- Rb2KGa3F12 in R-3m: ML-r²SCAN electronic part of the relative permittivity at the r²SCAN level 2.0
- AgAlS$_2$ (silver aluminum sulfide) in P3m1, #156: ML-r²SCAN high-frequency dielectric constant 7.0
- MgSn2O5 in Cmcm: ML-r2SCAN+U and HSE06 high-frequency dielectric constant 3.4
- Ca$_2$HfO$_4$ (calcium hafnium oxide) in Pbam, #55: ML-r2SCAN and HSE06 high-frequency dielectric constant 3.6
- Zn4AlGaO7 in P63/mmc: ML-r²SCAN high-frequency dielectric constant 3.8
- BaSn$_2$O$_5$ (barium tin oxide) in Cmmm, #65: ML-r²SCAN electronic part of the relative permittivity at the r²SCAN level 4.1
- AuClO$_2$Pb in Cmcm, #63: ML-r²SCAN high-frequency dielectric constant 5.5
- CuInTiSe$_4$ (copper indium titanium selenide) in I-4, #82: ML-r2SCAN and r2SCAN+rVV10 high-frequency dielectric constant 9
- O$_7$Sc$_2$Si$_2$ in C2/c, #15: ML-HSE06 high-frequency dielectric constant 3.1
- ReTeS in F-43m: ML-HSE06 high-frequency dielectric constant 14
- CuFe$_4$O$_{14}$Se$_3$ in P4$_3$2$_1$2, #96: ML-HSE06, on the structure from r2SCAN+U high-frequency dielectric constant 4.1
- BH4N3Rb in Pnma: ML-r2SCAN and r2SCAN+rVV10 high-frequency dielectric constant 2.8
- ordered Ba$_{0.5}$Ca$_{2.5}$Cr$_2$O$_6$ in Pm-3m, #221: ML-r²SCAN electronic part of the relative permittivity at the r²SCAN level 4.8
- Ho$_2$O$_{12}$PdSe$_4$ in P2$_1$2$_1$2, #18: ML-r²SCAN high-frequency dielectric constant 3.6
- CaNi$_3$O$_4$ (calcium nickel oxide) in Ama2, #40: ML-r2SCAN and r2SCAN+rVV10 high-frequency dielectric constant 6.3
- NiO$_3$Si in P-31m, #162: ML-r²SCAN electronic part of the relative permittivity at the r²SCAN level 3.8
- Na$_3$CoF$_6$ (sodium cobalt fluoride) in C2/m, #12: ML-r2SCAN+U and HSE06 high-frequency dielectric constant 2.0
- YCu$_3$Sc$_2$S$_6$ (yttrium copper scandium sulfide) in R3, #146: ML-r2SCAN and r2SCAN+rVV10 high-frequency dielectric constant 9
- GaH$_3$I in P2$_1$/c, #14: ML-r²SCAN electronic part of the relative permittivity at the r²SCAN level 3.4
- CrSiMo2PO11 in P1: ML-HSE06, on the structure from r2SCAN+U high-frequency dielectric constant 3.6
- Sc$_2$Nb$_2$F$_{13}$ (scandium niobium fluoride) in P-1, #2: ML-HSE06 high-frequency dielectric constant 2.5
- YZr$_3$Bi$_5$O$_{15}$ (yttrium zirconium bismuth oxide) in R-3, #148: ML-HSE06 high-frequency dielectric constant 5.2
- Li$_2$O$_5$SSn in C2/m, #12: ML-HSE06 high-frequency dielectric constant 3.1
- B$_3$BeGaO$_7$ in P6$_3$mc, #186: ML-r²SCAN electronic part of the relative permittivity at the r²SCAN level 3.2
- SrLiSiS3 in R-3m: ML-r2SCAN and r2SCAN+rVV10 high-frequency dielectric constant 4.5
- O$_{12}$Sb$_5$Sc$_2$Y in P3m1, #156: ML-r2SCAN and HSE06 high-frequency dielectric constant 4.2
- AuPS$_4$ in P-1, #2: ML-r²SCAN electronic part of the relative permittivity at the r²SCAN level 5.7
- Sr2CuSi2O7 in P-421m: ML-r2SCANh high-frequency dielectric constant 2.9
- Ba5V3O12Cl in P63/m: ML-HSE06 high-frequency dielectric constant 3.2
- CuHfKS$_2$Se in Cmcm, #63: ML-HSE06, on the structure from r2SCAN+rVV10 optical dielectric constant ε$_∞$ calculated with HSE06 6.3
- Tm2ZnS4 in Pnma: ML-HSE06 high-frequency dielectric constant 5.2
- TiAg$_2$H$_6$C$_6$O$_8$ in C2/m, #12: ML-HSE06 high-frequency dielectric constant 3.2